Q: What does ML-HSE give for a H interstitial defect in Sr₄BiNbV₆O₂₂ (space group P1) (remark: further charges may be stable)?
A: The trap level E_t − E_v (0/+) is 1.13 eV.

Task: estimate the ML-DD-RSH-CAM result for a Se-site vacancy in YPSe₃S (space group P1̄) (remark: further charges may be stable).
Answer: trap level E_t − E_v (0/+) 0.89 eV